Machine-learning estimates, not calculations

{"compound": "I41/amd WB(001) on Pa-3 RuTe2(110)", "method": "ML-estimated r2SCAN+rVV10", "remark": "this method failed a lab check: work of separation", "W_sep [J/m^2]": 1.91}
{"compound": "Ce(001) on a molybdenum disilicide-type WSi₂(101) substrate", "method": "ML-estimated r2SCAN+rVV10", "remark": "this method has passed no lab check, and failed one on pairs that react", "W_sep [J/m^2]": 3.32}
{"compound": "Pd(001) on CaSnO3(001) (orthorhombic perovskite structure)", "method": "ML-estimated r2SCAN+rVV10", "remark": "this method failed a lab check: a work of adhesion's change between two substrates", "W_sep [J/m^2]": 1.59}
{"compound": "Pt(111) on Ta-ended TaN(10−12) (tungsten carbide structure)", "method": "ML-estimated r2SCAN+rVV10", "remark": "this method has passed no lab check, and failed one on pairs that react", "W_sep [J/m^2]": 5.62}
{"compound": "Pt₂Si(112) [I4/mmm]/AcH₂(111) [Fm-3m]", "method": "ML-estimated r2SCAN+rVV10", "W_sep [J/m^2]": 2.49}
{"compound": "CeO₂(111) [Fm-3m]/SiO₂(101) [P4₁2₁2]", "method": "ML-estimated r2SCAN+rVV10", "W_sep [J/m^2]": 2.35}
{"compound": "Pt(100) [Fm-3m]/Ca₂AsI(10-14) [R-3m]", "method": "ML-estimated r2SCAN+rVV10", "remark": "this method failed a lab check: work of separation", "W_sep [J/m^2]": 2.21}
{"compound": "R-3m PtCoO2(0001) on Fm-3m TbN(100)", "method": "ML-estimated r2SCAN+rVV10", "remark": "this method failed a lab check: work of separation", "W_sep [J/m^2]": 3.95}